Surrogate-model predictions

crystal	functional	interface separation energy [J m⁻²]
Pm-3m NdHg(100) on Fm-3m ZrC(100)	ML-estimated r²SCAN+rVV10	2.18
FeB-type TiB (001) on top of δ-TaNi3 (010)	ML-estimated r²SCAN+rVV10	5.64
hcp Er (0001) on top of A15 Nb3Au (100)	ML-estimated r²SCAN+rVV10	3.38
cubic Nb3Sn (100) on top of MgCu2-type NdPt2 (110)	ML-estimated r²SCAN+rVV10	3.55